Approximate values: calculated results with some random noise added.

Entry for Se on As's site next to Sn on Ga's site in zinc-blende GaAs (F-43m): approximate DFT-HSE06 transition level below conduction band (+2/0) = -0.43 eV.
The entry for a nearest-neighbor V_Zr–H_i pair in ZrHfO4 (#7, long-range-ordered alloy) (remark: the host may rearrange around v_Zr–H_i(+2); a lower state of v_Zr–H_i(+2) may be missing; the host may rearrange around v_Zr–H_i(+1)) records the approximate DFT-HSE06 transition level below conduction band (+2/+1) as 4.8 eV.
Property: transition level below conduction band (+1/0); system: C on Si's site next to N on C's site in 4H-SiC (P63mc); approximate DFT-HSE06 value: about 1.2 eV.
The approximate DFT-HSE06 functional places the transition level below conduction band (-1/-2) for a nearest-neighbor C_O–Ti_Al pair in alpha-Al2O3 at 1.34 eV.
We consider a nearest-neighbor C_O–H_i pair in ZrHfO4 (#7, long-range-ordered alloy), for which the approximate DFT-HSE06 transition level below conduction band (+5/+3) is 2.68 eV.
For C on O's site next to In on Ga's site in beta-Ga2O3 (C2/m), the approximate DFT-HSE06 transition level below conduction band (0/-1) is about 0.64 eV.
Based on approximate DFT-HSE06, the transition level below conduction band (+1/0) for a nearest-neighbor Li_Al–V_N pair in AlN is estimated at about 4.0 eV.
